These calculated values have been blurred a little, so none is exact

With approximate HSE06, we obtain for the germanium–phosphorus complex (GeSi–PSi) in alpha-quartz SiO2 [P3221, #154] (remark: the host may rearrange around Ge_Si–P_Si(-1)) a transition level above valence band (+1/-1) of 5.04 eV.
With approximate HSE06, we obtain for the barium–vacancy complex (BaHf–VO) in monoclinic HfO2 a transition level above valence band (-2/-3) of 5.54 eV.
With approximate HSE06, we obtain for the lanthanum–silicon complex (LaZr–SiZr) in monoclinic ZrO2 [P21/c, #14] (remark: the host may rearrange around La_Zr–Si_Zr(+1); the host may rearrange around La_Zr–Si_Zr(+2)) a transition level above valence band (+2/+1) of 0.96 eV.
With approximate HSE06, we obtain for the calcium–calcium complex (CaGa–CaGa) in alpha-GaN (remark: the host may rearrange around Ca_Ga–Ca_Ga(+1)) a transition level above valence band (+1/-1) of 0.16 eV.